Formula; Space group; Functional; low-frequency dielectric constant
Ba2TiSe4; P21/m; ML-r2SCAN and r2SCAN+rVV10; 12.0
Li2Ge2O3; I213; ML-DFT-HSE06; 9.8
La8V4In3PbO24; Ibam, #72; ML-r2SCAN+U and HSE06; 31.2
LuZrTaO6; P212121; ML-DFT-HSE06; 24.0
BaGeCdS4; P2_1/m, #11; ML-r2SCAN and r2SCAN+rVV10; 12.1
GeTiO4; P2_1/c, #14; ML-r2SCAN+U and HSE06; 76
C9H12BNO4; P21; ML-DFT-r2SCAN; 3.79
Tl3VCrWF15; P-1; ML-r2SCAN+U and HSE06; 11.2
In2IBr; Amm2; ML-r2SCAN and r2SCAN+rVV10; 34.2
K2MnO2; I4/mmm; ML-r2SCAN+U and HSE06; 8.5
Sr3CaHf6O16; P-1; ML-DFT-r2SCAN; 17.3
SrCa2P2; P-3m1, #164; ML-DFT-r2SCAN; 13.3